ML-r²SCAN gives RbBaMg2PH4 in C2/c a modulus of elasticity in shear of 16.8 GPa.
ML-r2SCAN+rVV10 on a learned potential's paths predicts that V_Se migration in Dy2Se3 in Pnma (ion charge: 3, path: the easiest) has an E_mig of 0.98 eV.